| Formula | Space group | System | Theory | Remark | Result |
|---|---|---|---|---|---|
| hexagonal ScCuGe | P-62m, No. 189 | neutral scandium vacancy (VSc), Sc-rich | ML-r2SCAN | - | formation energy E_f 3.38 eV |
| CuS2 on c-BN(001) | - | - | ML-r2SCAN with HSE06 band edges | this method failed a lab check | Schottky barrier Φn 3.42 eV |
| amorphous Al83Zn11Sr6 oxide | - | - | ML-r2SCAN+rVV10 | a learned potential made the glass | Young modulus 136 GPa |
| trigonal Nb3CdB4 | P3m1, No. 156 | (0001) slab | ML-r2SCAN | - | γ_surf 0.90 J m⁻² |
| triclinic C20H20Cl6O4PS12 | P-1, No. 2 | Cl–O antisite pair, charge: 0 | ML-r2SCAN+rVV10 | - | E_f (close antisite pair) 2.41 eV |
| cubic MnS2 | Pa-3, No. 205 | neutral sulfur vacancy (VS), S-rich | ML-HSE06 | - | formation energy E_f 1.17 eV |
| monoclinic Y2CoRhO6 | P2_1/c, No. 14 | (011) slab | ML-r2SCAN | - | γ_surf 1.87 J m⁻² |
| Hg0.0625Cd0.125Mg0.8125S0.3125Te0.6875/Hg0.3125Zn0.4375Mg0.25Te on Zn0.3125Mg0.6875Te(110) | - | - | ML-HSE06 + SOC | this method failed a lab check | valence-band edge of Hg0.0625Cd0.125Mg0.8125S0.3125Te0.6875 above that of Hg0.3125Zn0.4375Mg0.25Te -0.65 eV |
| NiAs contact to AlGaSb2(110) | - | - | ML-r2SCAN with HSE06 band edges | this method failed a lab check | Schottky barrier Φn 0.44 eV |
| tetragonal Be3In2Ga2As6 | I-42d, No. 122 | at 300 K | ML-r2SCAN | - | isotopically pure lattice thermal conductivity 18.0 W/(m K) |
| BiGaTi2Se6 | I4/mmm | - | ML-r2SCAN | - | E_f -0.86 eV atom⁻¹ |
| Mo3Ge contact to ZnO(0001) | - | - | ML-r2SCAN with HSE06 band edges | this method failed a lab check | Schottky barrier Φn -0.24 eV |